Machine-learning estimates, not calculations

* WSi₂ (101)/TbAs (100) interface: ML-predicted r²SCAN+rVV10 work per unit area to separate the interface into two free surfaces 1.73 J/m^2